Machine-learning estimates, not calculations

formula; method; remark; result
film of Mo₂N(001) [I4₁/amd] on MgPd(100) [Pm-3m]; estimated r2SCAN+rVV10; -; work per unit area to separate the interface into two free surfaces 2.88 J m-2
V(110) on In2O3(110) (bixbyite structure); estimated r2SCAN+rVV10; this method failed a lab check: a work of adhesion's change between two substrates; reversible work per unit area to separate the interface into two free surfaces 4.13 J m-2
interface between Hf(0001) and wolframite-type MgWO₄(010); estimated r2SCAN+rVV10; this method failed a lab check: a work of adhesion's change between two substrates; reversible work per unit area to separate the interface into two free surfaces 2.32 J m-2
film of MoO₂(101) [P4₂/mnm] on LaPt₂(111) [Fd-3m]; estimated r2SCAN+rVV10; -; work per unit area to separate the interface into two free surfaces 2.84 J m-2